Surrogate-model predictions

Compound & Symmetry & System & Theory & Remark & Result \\
\hline
quartz (silicon(IV) oxide) & #154 & N-Cr pair ($\mathrm{N_{O}}$–$\mathrm{Cr_{i}}$) & estimated HSE06 & - & binding energy ($\mathrm{N_{O}}$′ + $\mathrm{Cr_{i}}^{×}$ -> ($\mathrm{N_{O}}$-$\mathrm{Cr_{i}}$)′, energy released on pairing) 0.6 eV \\
tetragonal strontium titanium oxide & #140 & Fe-H pair ($\mathrm{Fe_{Sr}}$–$\mathrm{H_{i}}$) & estimated HSE06 & - & binding energy (Fermi level at the host's own trapped hole's level, energy released on pairing) 0.37 eV \\
GaN (gallium mononitride) & - & O-Ga pair ($\mathrm{O_{N}}$–$\mathrm{Ga_{i}}$) & surrogate HSE06 & shallow levels aren't counted & charge-state transition level (4+/2+) referenced to the VBM 1.2 eV \\
InGaZnO4 & P2/m & Ta on Ga's site next to a vacancy of Zn, an ordered alloy & surrogate HSE06 & shallow levels aren't counted & donor ionization energy (+/0) 2.38 eV \\
tetragonal zirconium oxide & #137 & vacancy-assisted diffusion of substitutional Te on O sites, 2+ charge state & ML-r2SCAN & - & migration barrier 2.48 eV \\
hexagonal La2O3 & P-3m1 & P on O's site next to interstitial O & ML-predicted HSE06 & - & binding energy ($\mathrm{P_{O}}^{•••}$ + $\mathrm{O_{i}}^{×}$ -> ($\mathrm{P_{O}}$-$\mathrm{O_{i}}$)$^{•••}$, energy released on pairing) 3.91 eV \\
HfO$_{2}$ (hafnium dioxide) & #29 & Al-Lu pair ($\mathrm{Al_{Hf}}$–$\mathrm{Lu_{Hf}}$) & ML-predicted HSE06 & shallow levels aren't counted & charge-state transition level (2+/+) referenced to the VBM 0.39 eV \\
2H-tungsten(IV) selenide & - & Cl-K pair ($\mathrm{Cl_{Se}}$–$\mathrm{K_{W}}$) & ML-estimated HSE06 & shallow levels aren't counted & charge-state transition level (+/0) referenced to the VBM 0.03 eV \\
zinc-blende SiGe & - & Ga-Be pair ($\mathrm{Ga_{Si}}$–$\mathrm{Be_{i}}$), compositionally ordered alloy & ML-HSE06 & - & binding energy ($\mathrm{Ga_{Si}}$′ + $\mathrm{Be_{i}}^{••}$ -> ($\mathrm{Ga_{Si}}$-$\mathrm{Be_{i}}$)$^{•}$, energy released on pairing) 0.89 eV \\
diamond cubic Si & Fd-3m & Pt on Si's site next to interstitial Cu & surrogate HSE06 & - & binding energy ($\mathrm{Pt_{Si}}$′ + $\mathrm{Cu_{i}}^{•}$ -> ($\mathrm{Pt_{Si}}$-$\mathrm{Cu_{i}}$)$^{×}$, energy released on pairing) 0.85 eV \\
InP (indium monophosphide) & - & Ga-N pair ($\mathrm{Ga_{P}}$–$\mathrm{N_{i}}$) & ML-predicted HSE06 & - & binding energy ($\mathrm{Ga_{P}}^{•}$ + $\mathrm{N_{i}}^{×}$ -> ($\mathrm{Ga_{P}}$-$\mathrm{N_{i}}$)$^{•}$, energy released on pairing) 1.17 eV \\
sapphire (aluminium oxide) & - & Li-Zn pair ($\mathrm{Li_{Al}}$–$\mathrm{Zn_{Al}}$) & estimated HSE06 & - & binding energy ($\mathrm{Li_{Al}}^{×}$ + $\mathrm{Zn_{Al}}^{×}$ -> ($\mathrm{Li_{Al}}$-$\mathrm{Zn_{Al}}$)$^{×}$, energy released on pairing) 0.54 eV \\
sinoite (disilicon dinitride oxide) & - & Ba-Fe pair ($\mathrm{Ba_{Si}}$–$\mathrm{Fe_{i}}$) & ML-predicted HSE06 & - & binding energy ($\mathrm{Ba_{Si}}^{×}$ + $\mathrm{Fe_{i}}^{•}$ -> ($\mathrm{Ba_{Si}}$-$\mathrm{Fe_{i}}$)$^{•}$, energy released on pairing) 1.58 eV \\
hexagonal boron nitride & - & N-vacancy pair ($\mathrm{N_{B}}$–$\mathrm{V_{B}}$) & surrogate HSE06 & - & binding energy (neutral defects, energy released on pairing) 2.87 eV \\
ZnO (zinc monoxide) & - & Sb-H pair ($\mathrm{Sb_{Zn}}$–$\mathrm{H_{i}}$) & ML-HSE06 & - & binding energy (n-type limit, E$_{F}$ = E$_{c}$, energy released on pairing) 0.1 eV \\
cubic indium sesquioxide & - & Ca-O pair ($\mathrm{Ca_{In}}$–$\mathrm{O_{i}}$) & ML-HSE06 & - & binding energy (neutral defects, energy released on pairing) 1.51 eV \\